Wherever a method is named below, the value is a machine-learned estimate of what it would give, not a calculation or measurement. Some random noise has been added.

As for SrGe on Si(110) with B on the Si sublattice at the interface (remark: an idealized interface), the bulk-to-interface segregation energy with estimated r²SCAN comes out at about -0.60 eV.
Going by estimated r²SCAN, the segregation energy per atom (most stable interface position minus a position inside the semiconductor) for the As-on-Si substitution at the interface of Si(110) with an overlayer of PtGe2 (remark: an idealized interface) should be about -0.6 eV.
Turning to an extra Sc atom between lattice sites in the interfacial region of Ir2Si/Si(110) (remark: an idealized interface), the estimated r²SCAN interface segregation energy (lowest-energy interface site minus semiconductor bulk site) amounts to -2.48 eV.
Note on an extra Ru atom between lattice sites where Au meets SiGe(110) (remark: an idealized interface): energy of segregation (dopant at the optimal interface site minus dopant in the semiconductor) with estimated r²SCAN is -1.12 eV.
What does estimated r²SCAN give for the segregation energy (minimum dopant energy over interface sites minus its energy within the semiconductor) of Fe at an interstitial site at the boundary between Si(110) and a film of PdSn4 (remark: an idealized interface)? about -0.9 eV.
Estimated r²SCAN energy of segregation (dopant at the optimal interface site minus dopant in the semiconductor) for Sb occupying one Si site in the interfacial region of W (bcc)/Si(110) (remark: an idealized interface): about -0.9 eV.
The estimated r²SCAN value of the segregation energy per dopant atom for the Fe_i defect at an interface site in the TaSi2/SiGe(110) stack (remark: an idealized interface) is about -2.98 eV.
The table lists the estimated r²SCAN solute segregation energy (energy with the dopant at its preferred interface site less that with it in the semiconductor) for interstitial Mn at the buried interface of ZrGe-covered Si(111) (remark: an idealized interface) as -2.8 eV.
Modelling a single Ni interstitial at the ZrAg/Ge(001) interface (remark: an idealized interface) with estimated r²SCAN, one finds that the minimum segregation energy (interface minus semiconductor interior, at the most favourable site) is -2.4 eV.
With estimated r²SCAN, the segregation energy for substitutional C at the Si(001) face beneath a layer of a-Al0.6Nd0.4O1.5 (remark: an idealized interface; a learned potential made the glass) is about -1.2 eV.
Entry for a single Cr interstitial at an interface site in the Tm (hcp)/SiGe(001) stack (remark: an idealized interface): estimated r²SCAN interfacial segregation energy = -1.7 eV.
Modelling an interface between Cu3Se2 and Si(001) containing S at a site normally held by Si (remark: an idealized interface) with estimated r²SCAN, one finds that the bulk-to-interface segregation energy is about -2.47 eV.
Turning to interstitial Mo at the interface of HfN on Si(110) (remark: an idealized interface), the estimated r²SCAN segregation energy (minimum dopant energy over interface sites minus its energy within the semiconductor) amounts to -1.14 eV.
The short answer is that the estimated r²SCAN dopant segregation energy (positive if the dopant prefers the semiconductor interior to every interface site) for Sn on a host lattice site where Mo meets SiGe(001) (remark: an idealized interface) is -0.3 eV.
For P substituting for Si at the interface of Y3Si5 (AlB2 type with ordered vacancies) on SiGe(001) (remark: an idealized interface), the segregation energy (energy change on moving the dopant from inside the semiconductor to its most stable interface site) at the estimated r²SCAN level of theory is -1.1 eV.
When the S_Si substitutional defect at the buried interface of PtGe2-covered Si(110) (remark: an idealized interface) is treated with estimated r²SCAN, the interface segregation energy (referenced to the dopant inside the semiconductor, negative if the best interface site attracts it) is -2.6 eV.
Using estimated r²SCAN, we find that the interface segregation energy for Al on the Ge sublattice at the junction of La and Ge(001) (remark: an idealized interface) is about -0.7 eV.
